Compound	Symmetry	System	Method	Remark	Result
BAs (boron arsenide)	F-43m	point defect Be_B	ML-HSE06	further charges may be stable	donor level (1+/0) above Ev 0.01 eV
junction between KTaO3 and PbHfO3 on KTaO3(001)	-	-	an ML model of a dielectric-dependent hybrid + spin-orbit coupling	this method failed a lab check	conduction band step from the first layer to the second layer 0.16 eV
La2AgGaS5	Cmc2_1	-	ML-HSE06	-	ion-clamped dielectric constant 6.77
V8Ge	I4/mmm	(101) surface	ML-r²SCAN	-	workfunction 3.95 eV
TaSi	P2_13	-	ML-r²SCAN	-	unscreened plasma frequency ωp from the r²SCAN functional 4.47 eV
K3CaNp2O9	P3m1	calculated at 300 K	ML-r2SCAN+U	-	isotopically pure lattice thermal conductivity 2.39 W/mK
Ga2Te3 (digallium tritelluride)	Cc	point defect Te_Ga	ML-r2SCAN+rVV10 with HSE06 band edges	further charges may be stable	acceptor level (0/1-) above Ev 0.44 eV
Ti2InSr	R3m	-	ML-r²SCAN	-	bulk modulus B 49.8 GPa
ML α-In2Se3 (tetrahedral In down) contacted by CoSi2(111)	-	-	ML-r2SCAN+rVV10	-	unrelaxed work of separation W_sep 0.31 J/m²
K5Ba4Nb4O16	Cmme	-	ML-HSE06	-	estimated energy gap 0.00 eV
K3AgMnCl6	R-3c	-	ML-r2SCAN+U+rVV10	-	estimated energy gap 3.81 eV
Rb3Sn2Cl7	Ccce	(010) surface, from the bulk band edges	ML-HSE06	-	E_vac − E_VBM 4.88 eV